BaEuSn2Se4 (P2/m) by ML-r2SCAN+rVV10 → modulus of rigidity (G) 24 GPa
NiCrTe4 (C2/m) by ML-r²SCAN → modulus of rigidity (G) 15 GPa
La7TcCl12 (#148) by ML-r2SCAN+rVV10 → modulus of rigidity (G) 12 GPa
Rh6SeSBr14 (#156) by ML-r2SCAN+rVV10 → modulus of rigidity (G) 15 GPa
CuSi10As3H9Cl2 (C2) by ML-r2SCAN+rVV10 → modulus of rigidity (G) 10 GPa
CsKSrTe4 (#160) by ML-r²SCAN → modulus of rigidity (G) 8 GPa
GeAs4Se8 (#161) by ML-r2SCAN+rVV10 → modulus of rigidity (G) 11 GPa
Sc4NiInAl2 (#166) by ML-r²SCAN → modulus of rigidity (G) 40 GPa
Ni3In2O6 (#12) by ML-r2SCAN+U+rVV10 → modulus of rigidity (G) 78 GPa
Sr3MgGe2O8 (C2/c) by ML-r²SCAN → modulus of rigidity (G) 52 GPa
SrY2Sc2V2S (#129) by ML-r²SCAN → modulus of rigidity (G) 29 GPa
NbDyCuTe3 (#63) by ML-r2SCAN+rVV10 → modulus of rigidity (G) 30 GPa
LiSr3VO6 (#167) by ML-r²SCAN → modulus of rigidity (G) 54 GPa
HfSnPt2Se8 (#156) by ML-r²SCAN → modulus of rigidity (G) 18 GPa
Ti2Co2Ir2NiIn (#115) by ML-r²SCAN → modulus of rigidity (G) 76 GPa
Ho4Sb2AsP (P-3m1) by ML-r²SCAN → modulus of rigidity (G) 49 GPa